Estimates, from a fitted model

For each compound: ML-estimated enthalpy of formation from the elements [eV per atom]; ML-estimated Debye temperature [K]; ML-estimated volume per atom [Å³]; ML-estimated highest phonon frequency [meV]
Mg21Pt8 = -0.57 264 18.75 38
CoSe3 = -0.34 328 18.64 37
Cs2Se = -1.32 114 44.1 13
CZn2 = 0.15 506 11.80 54
Se0.8Te0.2 = -0.01 157 27.8 28
IBr3 = -0.16 111 35.4 30
GaH3 = 0.17 257 13.24 310
KEu6Au2NO15 = -2.37 304 14.09 110
Sm2GdAs3 = -1.62 286 25.4 24
Nb0.0246Ti0.7954Ta0.1Al1.08 = -0.40 506 16.27 45
KRhF4 = -2.28 320 14.49 70
SrPd2Se4 = -0.81 205 23.6 31
CoS6O13 = -1.22 284 14.84 150
NiPb2 = -0.02 166 21.4 19
Ho2Rh = -0.71 163 23.6 21
Cs5Hg2I4Br5 = -1.44 84.1 44.0 22
TlCuO2 (I-42d, no. 122) = -0.76 207 14.75 74
Er2Cd2PtS7 = -1.29 239 21.9 44
BaGd2O4 = -3.56 345 16.25 73
K6BaAl3H17 = -0.36 374 14.74 180
BaAs4 = -0.60 197 27.7 32
Mg13Ag41 = -0.11 222 17.28 26
Li6Eu2MgBr14 = -1.88 179 26.2 36
ScSe2Cl5 = -1.38 158 28.3 49
Cr3Se2 (P-421m, no. 113) = -0.47 291 16.31 35
Cr3LaS6 = -1.30 366 18.35 47
PtSe0.931S0.399 = -0.35 219 19.15 40
K2TcClO8 = -1.07 232 16.05 130
CaO2 = -2.26 556 12.15 110
Cs2Mn2Ir3I6Cl9 = -0.99 125 30.9 41
Mg2TiS4 = -1.55 400 19.87 53
TiNi2 = -0.37 440 12.41 41